Wherever a method is named below, the value is a machine-learned estimate of what it would give, not a calculation or measurement. Some random noise has been added.

In the estimated r2SCAN description of Se substituting for Si at the Si(111) face beneath a layer of PdCu3 (remark: an idealized interface), the dopant segregation energy is -2.1 eV.
Note that the estimated r2SCAN interfacial segregation energy for the amorphous ZrO1.71N0.19/SiGe3(001) interface with the Al_Si substitutional defect (remark: an idealized interface; a learned potential made the glass) is -0.8 eV.
With the estimated HSE06 functional, the pair binding energy for an extra Au atom between lattice sites and F substituting for Te side by side in CdTe (remark: all defects neutral) works out to 1.3 eV.
The stepwise interstitial binding energy that estimated HSE06 assigns to a single F interstitial trapped by the dopant-decorated vacancy Bi4V in silicon (remark: all defects neutral) is about 0.5 eV.
The estimated HSE06 value of the pair binding energy (neutral charge states, negative if unbound) for the nearest-neighbour configuration of Ca on the Si sublattice and an extra Li atom between lattice sites in SiC (P63mc) is 2.95 eV.
For the Pt(111)/rock salt-type VN(001) junction incorporating 7.6 atoms/nm² of O (remark: not checked against measurements), we find the estimated r2SCAN work of separation after relaxation to be about 0.2 J/m2.
If estimated HSE06 is used for substitutional Se on the O site with a single Mg vacancy as its nearest neighbour in rock-salt MgO, the resulting binding energy (energy released when two neutral defects form a neutral pair) is 0.9 eV.
Note that the estimated r2SCAN interfacial work of separation (both surfaces relaxed, impurity retained by the one that binds it more strongly) for Y(0001) on polar orthorhombic hafnia-type HfO2(210) with 11.4 atoms/nm² of Cl where the two meet (remark: not checked against measurements) is 1.25 J/m².
The estimated HSE06 value of the pair binding energy (energy of the isolated neutral defects minus that of the neutral pair) for substitutional Sb on the Se site paired with the V_Se defect at nearest-neighbour distance in monolayer WSe2 is about 0.64 eV.
The defect-defect binding energy for C on the Ge sublattice next to Sb substituting for Ge in SiGe, ordered as zinc blende (the real alloy is random) (remark: all defects neutral), according to estimated HSE06, is 0.37 eV.
Using estimated r2SCAN, we find that the segregation energy for Mg occupying one Ge site at the boundary between Ge(110) and a film of NbGe2 (remark: an idealized interface) is -1.6 eV.
